Surrogate-model predictions

LaGa2(10-12) (P6/mmm) on a LaYO3(100) (Pnma) substrate by ML-r2SCAN+rVV10 (remark: this method failed a lab check: work of separation) → work of interfacial separation 1.16 J m-2
Ta2Ni(101) (I4/mcm) on an In(110) (I4/mmm) substrate by ML-r2SCAN+rVV10 → work of interfacial separation 3.32 J m-2
CuS(0001) (P63/mmc) on a LaSn3(100) (Pm-3m) substrate by ML-r2SCAN+rVV10 → work of interfacial separation 2.01 J m-2
Zn2SnO4(001) (Imma) [spinel (100)] on a SnF3(100) (Fm-3m) substrate by ML-r2SCAN+rVV10 → work of interfacial separation 0.76 J m-2